* Mg<sub>14</sub>SnBi [P-6m2]: ML-r2SCAN transverse sound velocity 2.42 km s⁻¹
* Mg<sub>8</sub>CdPdO<sub>12</sub> [Cmcm]: ML-r2SCAN transverse sound velocity 4.39 km s⁻¹
* Ir<sub>2</sub>CuAg [R-3m]: ML-r2SCAN transverse sound velocity 2.32 km s⁻¹
* YNi4Hg [F-43m]: ML-r2SCAN transverse sound velocity 2.52 km s⁻¹
* YAuGa<sub>3</sub> [I4mm]: ML-r2SCAN transverse sound velocity 2.06 km s⁻¹
* IrNb<sub>2</sub>Si<sub>2</sub> [C2/m]: ML-r2SCAN transverse sound velocity 3.42 km s⁻¹
* Ho<sub>3</sub>RuC<sub>4</sub> [Immm]: ML-r2SCAN transverse sound velocity 3.08 km s⁻¹
* Hf<sub>2</sub>Mg<sub>3</sub>FeSi<sub>4</sub>O<sub>15</sub> [P1]: ML-r²SCAN+U transverse sound velocity 3.67 km s⁻¹
* Sc<sub>2</sub>Ti<sub>9</sub>Mo<sub>11</sub> [Fm-3m]: ML-r2SCAN transverse sound velocity 2.03 km s⁻¹
* Ba<sub>3</sub>SrLi<sub>2</sub>Nb<sub>2</sub>O<sub>11</sub> [P-1]: ML-r2SCAN transverse sound velocity 3.04 km s⁻¹
* TbMg<sub>2</sub>H<sub>7</sub> [P4<sub>1</sub>2<sub>1</sub>2]: ML-r2SCAN transverse sound velocity 3.57 km s⁻¹
* NaCuCl<sub>3</sub> [P2<sub>1</sub>/c]: ML-r2SCAN transverse sound velocity 1.93 km s⁻¹